Estimates for ideal, clean interfaces

| compound | method | remark | result |
|---|---|---|---|
| Lu₂Sn₂O₇(110) [Fd3̄m] on InAs(110) [F4̄3m] | surrogate r2SCAN+rVV10 | - | separation work 0.8 J/m² |
| V(110)/TaN-ended tungsten carbide-type TaN(101̄1) interface | surrogate r2SCAN+rVV10 | this method has passed no lab check, and failed one on pairs that react | ideal work of separation (W_sep) 4.95 J/m² |
| Pm-3m TiIr3(110) on Fm-3m PbTe(100) | surrogate r2SCAN+rVV10 | this method failed a lab check: work of separation | separation work 2.53 J/m² |
| P-3m1 MgI2(0001) on R-3m KLaTe2(0001) | surrogate r2SCAN+rVV10 | - | separation work 0.13 J/m² |
| Ca(001) on C(001) (diamond structure) | surrogate r2SCAN+rVV10 | this method failed its lab check | ideal work of separation (W_sep) 2.49 J/m² |
| MgCu₂(100) [Fd3̄m] on SrSe(100) [Fm3̄m] | surrogate r2SCAN+rVV10 | this method failed a lab check: work of separation | separation work 0.8 J/m² |
| Fm-3m CoSi2(110) on Fd-3m LaRh2(110) | surrogate r2SCAN+rVV10 | - | separation work 3.8 J/m² |
| WC(112̄0) [P6̄m2] on In(001) [I4/mmm] | surrogate r2SCAN+rVV10 | - | separation work 2.41 J/m² |
| PaN(111) [Fm3̄m] on Mg₂GeO₄(111) [Fd3̄m] | surrogate r2SCAN+rVV10 | this method failed a lab check: work of separation | separation work 4.4 J/m² |
| ZnS(101̄0) [P6₃mc] [4H polytype] on UO₂F₂(0001) [R3̄m] | surrogate r2SCAN+rVV10 | - | separation work 0.18 J/m² |
| In(101) [I4/mmm] on GdScO₃(001) [Pnma] | surrogate r2SCAN+rVV10 | this method failed a lab check: work of separation | separation work 0.78 J/m² |
| Zr₅Si₃(101̄0) [P6₃/mcm] on LaRu₂(100) [Fd3̄m] | surrogate r2SCAN+rVV10 | - | separation work 3.51 J/m² |
| Sn(100) [I4₁/amd] on ZnSnAs₂(101) [I4̄2d] | surrogate r2SCAN+rVV10 | this method failed a lab check: work of separation | separation work 0.65 J/m² |
| Ag(110) [Fm3̄m] on MoTe₂(001) [P2₁/m] | surrogate r2SCAN+rVV10 | - | separation work 0.93 J/m² |
| Be(0001)/Sr-ended SrMoO₃(001) interface | surrogate r2SCAN+rVV10 | this method has passed no lab check, and failed one on pairs that react | ideal work of separation (W_sep) 1.33 J/m² |
| Pm-3m HoHg(111) on Pnma Ru4Si3(010) | surrogate r2SCAN+rVV10 | - | separation work 2.98 J/m² |
| Te₂SO₇(110) [Pmn2₁] on MgB₄(001) [Pnma] | surrogate r2SCAN+rVV10 | - | separation work 1.95 J/m² |
| NiS(022̄1) [R3m] on Co₂FeAl(110) [Fm3̄m] | surrogate r2SCAN+rVV10 | - | separation work 2.75 J/m² |
| Nb₄N₅(100) [I4/m] on Ti₂InN(0001) [P6₃/mmc] | surrogate r2SCAN+rVV10 | - | separation work 4.45 J/m² |
| Zr₅Si₃(101̄0) [P6₃/mcm] on Ir(111) [Fm3̄m] | surrogate r2SCAN+rVV10 | - | separation work 5.35 J/m² |
| Pm-3m TbMg(110) on R3m NiS(02-21) | surrogate r2SCAN+rVV10 | - | separation work 3.07 J/m² |
| LaNi₂(100) [Fd3̄m] on VIr₃(110) [Pm3̄m] | surrogate r2SCAN+rVV10 | - | separation work 4.22 J/m² |
| Ti₃InN(100) [Pm3̄m] on YZn(110) [Pm3̄m] | surrogate r2SCAN+rVV10 | - | separation work 2.59 J/m² |
| Ag₂F(101̄0) [P3̄m1] on TiAl₃(112) [I4/mmm] | surrogate r2SCAN+rVV10 | - | separation work 2.48 J/m² |
| P6/mmm TiB2(0001) on I4/mmm Pt2Si(101) | surrogate r2SCAN+rVV10 | - | separation work 4.58 J/m² |
| Sr(001) on CoSi2(110) (fluorite structure) | surrogate r2SCAN+rVV10 | this method has passed no lab check, and failed one on pairs that react | ideal work of separation (W_sep) 1.88 J/m² |
| HfRu(110) [Pm3̄m] on K₂Se(111) [Fm3̄m] | surrogate r2SCAN+rVV10 | this method failed a lab check: work of separation | separation work 0.79 J/m² |
| Au(001)/Sn-ended Zr₂SnC(0001) interface | surrogate r2SCAN+rVV10 | this method has passed no lab check, and failed one on pairs that react | ideal work of separation (W_sep) 2.35 J/m² |
| Nb(110) [Im3̄m] on BaCO₃(100) [Pnma] | surrogate r2SCAN+rVV10 | this method failed a lab check: work of separation | separation work 0.99 J/m² |
| CoS₂(100) [Pa3̄] on LaCd(100) [Pm3̄m] | surrogate r2SCAN+rVV10 | - | separation work 5.17 J/m² |
| NbIr₃(111) [Pm3̄m] on TmTl(111) [Pm3̄m] | surrogate r2SCAN+rVV10 | - | separation work 3.51 J/m² |
| P4/mmm TiAlN2(001) [rock salt (100)] on Pm-3m SrHg(111) | surrogate r2SCAN+rVV10 | - | separation work 1.23 J/m² |